# Learned estimates of DFT results for known or invented materials

According to ML-r²SCAN+U and HSE06, IrV2O6 (Cm) has a high-frequency dielectric constant of 9.
According to ML-r2SCAN, K₄OIBr (#107) has a high-frequency dielectric constant of 2.7.
According to ML-HSE06, NpCu4Sb3Se8 (P21/c) has a high-frequency dielectric constant of 13.
According to ML-r2SCAN, SrSnS3 (Pnma) has a r2SCAN electronic dielectric constant of 7.1.
At the ML-r2SCAN level, lithium cadmium phosphide (LiCdP) (#129) shows a r2SCAN electronic dielectric constant of 10.
At the ML-HSE06 level, thallium gadolinium beryllium fluoride (TlGdBeF₆) (#11) shows a high-frequency dielectric constant of 2.5.
At the ML-r2SCAN level, BaThSi₉N₁₄ (#166) shows a r2SCAN electronic dielectric constant of 4.7.
At the ML-r2SCAN level, Al₂BP (#122) shows a r2SCAN electronic dielectric constant of 10.
At the ML-r²SCAN and r²SCAN+rVV10 level, ordered GeSe₀.₈S₀.₂ (#9) shows a high-frequency dielectric constant of 14.
At the ML-HSE06 level, BaBiO₂Cl (#63) shows a high-frequency dielectric constant of 3.7.
According to ML-r2SCAN, Rb2Al2Sb2O7 (P-3m1) has a high-frequency dielectric constant of 3.0.
At the ML-r²SCAN+U and HSE06 level, Na₃V₃AsP₂O₁₅ (#166) shows a high-frequency dielectric constant of 3.6.